formula  symmetry  system  method  remark  result
MgP2RaSr  #36  -  ML-HSE  -  estimated band gap 1.59 eV
Mn solute in hcp Co at 600 K  -  -  ML-r²SCAN  -  Gibbs free energy of grain boundary segregation -0.22 eV
O5Sc2Ti  #8  vacancy-mediated titanium self-diffusion, ion charge: 2, path: the easiest  ML-HSE06 on a learned potential's paths  -  E_mig 2.00 eV
amorphous Te60Hf34Ni6 oxide  -  -  ML-r2SCAN+rVV10  a learned potential made the glass  mass density 6.45 g cm⁻³